Estimates, from a fitted model

ML-estimated high-frequency relative permittivity
Fe0.7Cu0.3Cr2S4 is 12
Ir3Co2O8 is 9
CrKP2O7 is 2.8
InMg6N5 is 4.8
SnBr is 7.9
Na4CdP2 (R-3m) is 5.5
MnZr0.7Ti0.3O3 (P4mm) is 4.8
Al0.9Tl0.1N is 4.6
Na2GeTe3 is 7.1
Sn3Rb4Cl14 is 2.9
PbTcSrO4 is 6.0
BeZnSe2 is 5.7
Li0.6Sn2P0.4As1.6 is 13
Mo0.77Y0.23O1.9 (Fm-3m) is 6.2
Al7Cd3AgSe14 is 5.6
Ga2Ba2O5 is 3.4
NaIn2.94Al0.06Se5 is 5.8
HfSn2O4 is 4.9
DyTaS0.24O3.76 is 4.7
S2Se (P41212) is 5.7
Al0.53In0.47Sb is 12
Mg0.81Fe0.19O is 3.3
BaTe0.9O0.1 is 5.4
Fe1.7Mg0.3AlO4 is 4.2
Hg2SrSb2 is 16
CaBa2SeS6 is 5.2
Mg0.89Fe0.11O (Fm-3m) is 3.2
MnBi0.07Sb1.93Te4 is 30
Pd3TcBr10 is 5.5
Y4Ca3O9 is 3.6
Al0.9In0.1N is 4.3
Al0.504Ga0.056In0.03Au0.41N (P63mc) is 7.8